Machine-learning estimates, not calculations

{"compound": "MoN-terminated MoN(11−20)/Na(110) interface", "method": "surrogate r2SCAN+rVV10", "remark": "this method has passed no lab check, and failed one on pairs that react", "work of separation [J/m²]": 1.23}
{"compound": "hexagonal ZrB2(11-20) grown on hexagonal Co(10-11)", "method": "surrogate r2SCAN+rVV10", "work of separation [J/m²]": 4.05}
{"compound": "rutile-structured GeO2(101)/TiAl(101) interface", "method": "surrogate r2SCAN+rVV10", "remark": "this method failed a lab check: a work of adhesion's change between two substrates", "work of separation [J/m²]": 5.02}
{"compound": "cubic CoAl2O4(100) grown on tetragonal Rb2HgO2(001)", "method": "surrogate r2SCAN+rVV10", "work of separation [J/m²]": 0.95}